Surrogate-model predictions

| crystal | functional | remark | work of separation (WoS) [J/m²] |
|---|---|---|---|
| P6/mmm YSi2(10-11) on Fm-3m CsH(110) | estimated r2SCAN+rVV10 | this method failed a lab check: work of separation | 0.64 |
| P-3m1 HfS2(0001) on P42/mnm MgH2(110) | estimated r2SCAN+rVV10 | - | 0.25 |
| TmTl (100) on top of NdOCl (001) | estimated r2SCAN+rVV10 | this method failed a lab check: work of separation | 1 |
| ThN (100) on top of MgI<sub>2</sub> (0001) | estimated r2SCAN+rVV10 | this method failed a lab check: work of separation | 0.52 |
| ZnTiO<sub>3</sub> (0001) on top of SmSI (0001) | estimated r2SCAN+rVV10 | - | 0.29 |
| Ta<sub>2</sub>Ni (211) on top of NbP (103) | estimated r2SCAN+rVV10 | - | 4.22 |
| AlInN<sub>2</sub> (100) [wurtzite (11-20)] on top of Li<sub>2</sub>S (111) | estimated r2SCAN+rVV10 | - | 0.94 |
| R-3m CaCN2(01-12) on Fm-3m K2Pt(110) | estimated r2SCAN+rVV10 | - | 0.65 |
| ScF<sub>3</sub> (100) on top of MoSe<sub>2</sub> (0001) | estimated r2SCAN+rVV10 | - | 0.23 |
| Lu (0001) on top of CuSe<sub>2</sub> (001) | estimated r2SCAN+rVV10 | - | 4.2 |
| BaNiO₃(101̄0) on top of LiF(100) | estimated r2SCAN+rVV10 | - | 0.44 |
| AlB2-type YSi<sub>2</sub> (10-11) on top of Fe<sub>2</sub>B (001) | estimated r2SCAN+rVV10 | - | 3.35 |
| Fd-3m TiW(110) [bcc (110)] on F-43m Li2AgSb(100) | estimated r2SCAN+rVV10 | this method failed a lab check: work of separation | 2.06 |
| Na (110) on top of Hf<sub>2</sub>Ge (101) | estimated r2SCAN+rVV10 | - | 1.01 |
| Pd<sub>2</sub>Si (10-10) on top of LuVO<sub>4</sub> (100) | estimated r2SCAN+rVV10 | this method failed a lab check: work of separation | 0.94 |
| I4/mmm TaNi2(112) on Immm Na2PtO2(001) | estimated r2SCAN+rVV10 | this method failed a lab check: work of separation | 2.31 |